Estimates for ideal, clean interfaces

Q: What does ML-estimated r²SCAN+rVV10 give for I-4 Ti3Ge(110) on Im-3m Li(110)?
A: The interface separation energy is 1.67 J/m².

Task: estimate the ML-estimated r²SCAN+rVV10 result for Ba2ZnSb2(010) on a cubic C(100) substrate.
Answer: interface separation energy 0.9 J/m²

Task: estimate the ML-estimated r²SCAN+rVV10 result for SrTiO3(100) on a NiCl2(0001) substrate.
Answer: interface separation energy 0.43 J/m²

Q: What does ML-estimated r²SCAN+rVV10 give for Pm-3m LaMg(111) on Pm-3m PrB6(111)?
A: The interface separation energy is 2.3 J/m².

Q: What does ML-estimated r²SCAN+rVV10 give for Nb3Au(111) on a BaMg2P2(0001) substrate (remark: this method failed a lab check: work of separation)?
A: The interface separation energy is 2.52 J/m².

Task: estimate the ML-estimated r²SCAN+rVV10 result for La(001) bonded to Al-terminated Ti2AlC(0001) (remark: this method has passed no lab check, and failed one on pairs that react).
Answer: work of interfacial separation per unit area 1.95 J/m²

Task: estimate the ML-estimated r²SCAN+rVV10 result for NiS(10-11) on a tetragonal MoO2(100) substrate.
Answer: interface separation energy 1.45 J/m²

Q: What does ML-estimated r²SCAN+rVV10 give for FePt(001) on a HfMo2(111) substrate?
A: The interface separation energy is 5.22 J/m².